Surrogate-model predictions

Task: estimate the surrogate r2SCAN+rVV10 result for Pd₂Si(101̄0) on a TiSi₂(001) (Cmcm) substrate.
Answer: work of separation 3.09 J/m²

Task: estimate the surrogate r2SCAN+rVV10 result for hexagonal MoS₂(0001) on a La₂Pd₂O₅(110) substrate.
Answer: work of separation 0.64 J/m²

Task: estimate the surrogate r2SCAN+rVV10 result for HfRu(100) on a NiSi(011) substrate.
Answer: work of separation 4.6 J/m²

Q: What does surrogate r2SCAN+rVV10 give for Ti₂AlN(0001) on a ZnSiAs₂(110) substrate (remark: this method failed a lab check: work of separation)?
A: The work of separation is 3.15 J/m².

Task: estimate the surrogate r2SCAN+rVV10 result for SrNb₄O₆(001) on a NaInSe₂(101̄4) substrate (remark: this method failed a lab check: work of separation).
Answer: work of separation 1.21 J/m²

Q: What does surrogate r2SCAN+rVV10 give for Cmce CoGe2(111) on P63/mcm Hf5Ge3(10-10)?
A: The work of separation is 3.42 J/m².

Task: estimate the surrogate r2SCAN+rVV10 result for P-31m Ta2N(11-2-1) on Fm-3m PbSe(110) (remark: this method failed a lab check: work of separation).
Answer: work of separation 1.91 J/m²

Q: What does surrogate r2SCAN+rVV10 give for HfW₂(110) on a RbNdS₂(101̄4) substrate (remark: this method failed a lab check: work of separation)?
A: The work of separation is 1.6 J/m².

Q: What does surrogate r2SCAN+rVV10 give for R3m InSe(0001) on R-3m Sr3P2O8(0001)?
A: The work of separation is 0.25 J/m².

Task: estimate the surrogate r2SCAN+rVV10 result for Pt(100) on a TlErS₂(0001) substrate (remark: this method failed a lab check: work of separation).
Answer: work of separation 1.18 J/m²

Task: estimate the surrogate r2SCAN+rVV10 result for HoMg(100) on a SrWO₄(001) substrate (remark: this method failed a lab check: work of separation).
Answer: work of separation 2.52 J/m²

Task: estimate the surrogate r2SCAN+rVV10 result for Fm-3m ZrC(100) on P4/nmm BaZrN2(001) (remark: this method failed a lab check: work of separation).
Answer: work of separation 0.79 J/m²

Task: estimate the surrogate r2SCAN+rVV10 result for TaAs₂(201̄) on a ZnO(101̄0) substrate (remark: this method failed a lab check: work of separation).
Answer: work of separation 1.12 J/m²

Q: What does surrogate r2SCAN+rVV10 give for TaSb₂(001) on a VH₂(110) substrate?
A: The work of separation is 2.74 J/m².

Q: What does surrogate r2SCAN+rVV10 give for Au(111) on a HfIr₃(111) substrate?
A: The work of separation is 3.39 J/m².

Q: What does surrogate r2SCAN+rVV10 give for NiGe(001) on a CaMoO₄(001) substrate (remark: this method failed a lab check: work of separation)?
A: The work of separation is 0.63 J/m².

Q: What does surrogate r2SCAN+rVV10 give for CeO₂(110) on a Cu₃NbSe₄(110) substrate?
A: The work of separation is 0.9 J/m².

Q: What does surrogate r2SCAN+rVV10 give for ZnSiO₃(100) on a CdBr₂(0001) substrate?
A: The work of separation is 0.31 J/m².

Q: What does surrogate r2SCAN+rVV10 give for the Pb(111)/orthorhombic perovskite-type CaSnO₃(001) interface (remark: this method failed a lab check: a work of adhesion's change between two substrates)?
A: The work of separation is 0.82 J/m².

Task: estimate the surrogate r2SCAN+rVV10 result for Mo(110) on a SrF₂(111) substrate (remark: this method failed a lab check: work of separation).
Answer: work of separation 0.58 J/m²

Task: estimate the surrogate r2SCAN+rVV10 result for Pnma Cr3C(001) on I4/mcm CsN3(100) (remark: this method failed a lab check: work of separation).
Answer: work of separation 1.18 J/m²

Q: What does surrogate r2SCAN+rVV10 give for ZrB₁₂(110) on a Ru₂Si(010) substrate?
A: The work of separation is 4.44 J/m².

Task: estimate the surrogate r2SCAN+rVV10 result for NbIr₃(100) on a LaRu₂(100) substrate.
Answer: work of separation 4.65 J/m²

Q: What does surrogate r2SCAN+rVV10 give for ZrSi(111) on an As(0001) substrate?
A: The work of separation is 1.04 J/m².

Q: What does surrogate r2SCAN+rVV10 give for Rh₂P(110) on a TaB(001) substrate?
A: The work of separation is 4 J/m².

Task: estimate the surrogate r2SCAN+rVV10 result for Cmcm YSi(010) on Pm-3m PbTiO3(110) (remark: this method failed a lab check: work of separation).
Answer: work of separation 1.99 J/m²

Task: estimate the surrogate r2SCAN+rVV10 result for CaHCl(001) on a SrCuAs(101̄0) substrate.
Answer: work of separation 0.31 J/m²

Q: What does surrogate r2SCAN+rVV10 give for the CuZn(110)/rock salt-type KBr(110) interface (remark: this method failed a lab check: a work of adhesion's change between two substrates)?
A: The work of separation is 0.37 J/m².

Task: estimate the surrogate r2SCAN+rVV10 result for ZrSe₃(001) on a ZnGeP₂(110) substrate.
Answer: work of separation 0.38 J/m²

Q: What does surrogate r2SCAN+rVV10 give for the Ca(001)/FeB-type HfSi(210) interface (remark: this method has passed no lab check, and failed one on pairs that react)?
A: The work of separation is 1.74 J/m².

Q: What does surrogate r2SCAN+rVV10 give for WN(0001) on a RbDyO₂(101̄4) substrate (remark: this method failed a lab check: work of separation)?
A: The work of separation is 1.72 J/m².

Q: What does surrogate r2SCAN+rVV10 give for Pm-3n Nb3Au(100) on P63/mmc Ru(0001)?
A: The work of separation is 4.8 J/m².